# Estimates from a network trained on simulations for possibly hypothetical materials

| crystal | space group | system | theory | remark | result |
|---|---|---|---|---|---|
| InSe(0001) (P63/mmc)/cubic BaS(100) | - | - | ML-r2SCAN+rVV10 | this method failed a lab check | ideal work of separation (W_sep) 0.28 J/m^2 |
| amorphous Zn–Te (13 at.% Zn and 87 at.% Te) | - | - | ML-DFT (r2SCAN) | a learned potential made the glass | total dielectric constant (electronic + ionic) 33.6 |
| Au7Cs3 | P-1 | - | ML-DFT (r2SCAN) | - | G-modulus 13.1 GPa |
| Nb2HfP | Cmcm | interchange of one P atom and one Nb atom, charge: 0 | ML-DFT (r2SCAN) | - | formation energy of a close antisite pair 3.71 eV |